Approximate values: calculated results with some random noise added.

For the binding energy (positive if they attract) (B_Al(+1) + Si_Al(+1) → B_Al–Si_Al(+2)) for the boron–silicon complex (B$_{\mathrm{Al}}$–Si$_{\mathrm{Al}}$) in aluminum nitride (AlN), the approximate r²SCAN value is about -0.44 eV.
If approximate r²SCAN is used for the carbon–sulfur complex (C$_{\mathrm{B}}$–S$_{\mathrm{N}}$) in boron nitride (BN) (F$\bar{4}$3m) (remark: C_B–S_N can rearrange into a lower defect), the resulting binding energy (positive if they attract) (C_B(0) + S_N(+1) → C_B–S_N(+1)) is 0.9 eV.
For a system consisting of the gallium–vacancy complex (Ga$_{\mathrm{Cd}}$–V$_{\mathrm{Cd}}$) in cadmium telluride (CdTe), the approximate HSE binding energy (positive if they attract) (Fermi level at the valence band's top) is 0.26 eV.
Entry for the nitrogen–zirconium complex (N$_{\mathrm{O}}$–Zr$_{\mathrm{Sc}}$) in bixbyite scandia: approximate HSE binding energy (positive if they attract) (N_O(+1) + Zr_Sc(+1) → N_O–Zr_Sc(+2)) = -0.1 eV.
With approximate HSE, the binding energy (positive if they attract) (Y_Hf(-1) + H_i(-1) → Y_Hf–H_i(-2)) for the yttrium–hydrogen complex (Y$_{\mathrm{Hf}}$–H$_{\mathrm{i}}$) in hafnium orthosilicate (HfSiO$_{4}$) (I4$_{1}$/amd) is -0.65 eV.
For Be on Ga's site next to P on N's site in wurtzite GaN (P63mc) (remark: Be_Ga–P_N can rearrange into a lower defect), the approximate r²SCAN binding energy (positive if they attract) (Be_Ga(0) + P_N(0) → Be_Ga–P_N(0)) is about 1.0 eV.
The approximate PBE0 result for the binding energy (positive if they attract) (v_B(-3) + v_N(+1) → v_B–v_N(-2)) of a vacancy of B next to a vacancy of N in BN (F-43m) (remark: v_B(-3) may not be converged; v_N can rearrange into a lower defect) is 3.98 eV.
In the approximate r²SCAN description of the vacancy–oxygen complex (V$_{\mathrm{Si}}$–O$_{\mathrm{i}}$) in silicon (Si), the binding energy (positive if they attract) (v_Si(-1) + O_i(0) → v_Si–O_i(-1)) is 1.8 eV.
Checked the approximate HSE binding energy (positive if they attract) (Be_C(-2) + v_C(-1) → Be_C–v_C(-3)) for Be on C's site next to a vacancy of C in C (Fd-3m) (remark: Be_C–v_C(-3) may not be converged) and got 1.7 eV.
The approximate HSE result for the binding energy (positive if they attract) (C_O(0) + C_O(+1) → C_O–C_O(+1)) of the carbon–carbon complex (C$_{\mathrm{O}}$–C$_{\mathrm{O}}$) in monoclinic hafnia (remark: a level of C_O–C_O may be missing) is 5.70 eV.
The approximate HSE number for the binding energy (positive if they attract) (C_O(-1) + F_O(+1) → C_O–F_O(0)) of the carbon–fluorine complex (C$_{\mathrm{O}}$–F$_{\mathrm{O}}$) in α-quartz silicon dioxide (P3$_{2}$21) (remark: C_O–F_O(0) has rearranged away from the named sites) is 4.02 eV.
